Estimated by a model fitted to DFT

When RuAl(110) on B-ended TiB2(0001) (aluminium diboride structure) is calculated with estimated r2SCAN+rVV10 (remark: this method has passed no lab check, and failed one on pairs that react), the ideal work of separation (W_sep) is 4.98 J/m². When a film of orthorhombic NiGe(001) on tetragonal AgAuF4(112) is calculated with estimated r2SCAN+rVV10 (remark: this method failed a lab check: work of separation), the separation work is 1.43 J/m². We ran estimated r2SCAN+rVV10 on a film of hexagonal Ti2GaN(0001) on cubic TbHg(110) and found that its separation work is 3.23 J/m². We ran estimated r2SCAN+rVV10 on a film of cubic TbZn(110) on tetragonal WSi2(101) and found that its separation work is 3.12 J/m². When a film of cubic ScRh3(111) on cubic GaP(110) is calculated with estimated r2SCAN+rVV10 (remark: this method failed a lab check: work of separation), the separation work is 2.72 J/m². We ran estimated r2SCAN+rVV10 on a film of cubic Ni(100) on trigonal CaMg2N2(0001) (remark: this method failed a lab check: work of separation) and found that its separation work is 1.47 J/m². When the Si3N4(10−10) (β-silicon nitride type)–Re(0001) interface is calculated with estimated r2SCAN+rVV10 (remark: this method failed its lab check), the ideal work of separation (W_sep) is 2.7 J/m². We ran estimated r2SCAN+rVV10 on a film of tetragonal CdZnTe2(100) [zincblende (110)] on tetragonal InGaSb2(100) [zincblende (110)] and found that its separation work is 0.98 J/m². We ran estimated r2SCAN+rVV10 on Fm-3m CaO(100) on I4/mcm Ba3SiO5(110) and found that its separation work is 0.89 J/m². When the Fe2P-structured Pd2Si(10−11)–Pt(001) interface is calculated with estimated r2SCAN+rVV10 (remark: this method has passed no lab check, and failed one on pairs that react), the ideal work of separation (W_sep) is 3.73 J/m². When a film of trigonal Ta2N(0001) on tetragonal RuO2(101) is calculated with estimated r2SCAN+rVV10, the separation work is 5.78 J/m². When a film of tetragonal NbGa3(101) on orthorhombic LaOS(110) is calculated with estimated r2SCAN+rVV10 (remark: this method failed a lab check: work of separation), the separation work is 1.76 J/m².